Surrogate-model predictions (not calculations).

* NaGa3Te8Cl12 in R32: ML-GW (G₀W₀@HSE06) estimated band-gap energy 2.88 eV
* ScCoGa3 in P1: ML-HSE06 estimated band-gap energy 0.00 eV
* Sr6Zn2TeSe2S5 in P-4m2: ML-DD-r2SCANH with spin-orbit coupling estimated band-gap energy 2.44 eV
* triclinic Si12H11PO7 in P-1: ML-HSE06 estimated band-gap energy 3.59 eV
* triclinic C18H20O4 in P-1: ML-HSE06 estimated band-gap energy 4.17 eV
* Na4Tl3Tc2I3Br12 in R3m: ML-HSE06 estimated band-gap energy 2.14 eV
* tetragonal La6CS5 in I4/mmm: ML-HSE06 estimated band-gap energy 0.00 eV
* GaAl4Sb5 in Cmc21: ML-HSE06 with spin-orbit coupling estimated band-gap energy 1.31 eV